1. amorphous aluminum silicon hafnium oxide (Si/(Al+Si+Hf) = 0.13, Hf/(Al+Si+Hf) = 0.12): ML-r2SCAN with HSE06's shift (remark: a learned potential made the glass; this method failed a lab check) predicted Tauc band gap 6.03 eV